Neural-network predictions for known or invented materials (not calculations):

Ba3Mg2Zn4O9 [Immm] by ML-r2SCAN => I_IR of the strongest band 1787 km/mol